Output of a DFT surrogate for known or invented materials (not simulated directly).

ML-r2SCAN run on monoclinic K2Pb2O3 [C2/m, No. 12] finished: effective longitudinal optical phonon frequency = 42.4 meV